Rough figures, taken from calculations and perturbed at random.

For Co hopping between interstitial positions in moly disulfide (MoS2) (P6_3/mmc, #194, bulk 2H, q = +1, unpaired electrons: 2), the approximate r2SCAN 2D migration barrier in the (0 0 1) plane is about 0.46 eV.
Note on Ag hopping between interstitial positions in yttrium(III) fluoride (YF3) (Pnma, #62, orthorhombic, q = +1): migration energy along [0 1 0] with approximate r2SCAN is about 0.73 eV.
If you need the 3D migration barrier for Ar hopping between interstitial positions in zinc telluride (ZnTe) (F-43m, #216, zinc-blende, q = 0), approximate r2SCAN gives about 0.88 eV.
For W hopping between interstitial positions in hafnium(IV) silicate (HfSiO4) (I4_1/amd, #141, zircon-type, q = +2, unpaired electrons: 2), approximate r2SCAN gives the migration energy along [0 0 1] as about 0.7 eV.
We consider Zn hopping between interstitial positions in magnesium monoxide (MgO) (Fm-3m, #225, rock-salt, q = +2), for which the approximate r2SCAN 3D migration barrier is 0.9 eV.
